| crystal | theory | unrelaxed work of separation [J/m²] |
|---|---|---|
| TiN (100)/1L-GaSe | ML-r2SCAN+rVV10 | 0.59 |